Estimates from a network trained on simulations for known or invented materials (not simulated directly).

the XeF2(101)/Lu2WO6(001) interface was studied in ML-r²SCAN+rVV10 with HSE06 band edges, where its valence band step from Lu2WO6 to XeF2 equals -0.25 eV.